Surrogate-model predictions

a film of V8N (100) (P42/mnm) on CoSi (100) (P213) was studied in surrogate r²SCAN+rVV10, where its ideal work of separation (W_sep) equals 4.89 J m⁻².

Within surrogate r²SCAN+rVV10, a film of TaGe2 (0001) (P6222) on Bi2Se3 (0001) (R-3m) (remark: this method failed a lab check: work of separation) is found to have an ideal work of separation (W_sep) of 0.94 J m⁻².